These calculated values have been blurred a little, so none is exact

Task: estimate the approximate HSE06 result for C on O's site next to interstitial H in HfZrO4 (space group Pc) (an ordered alloy) (remark: the host may rearrange around C_O–H_i(+7); C_O–H_i(+7) may not be converged).
Answer: (7+/5+) charge transition level above the VBM 1.9 eV